Estimated by a model fitted to DFT

monoclinic hafnia (space group No. 14), B–F defect pair (B_Hf–F_i) by ML-estimated HSE06 → E_bind (neutral defects, positive = bound) 1.84 eV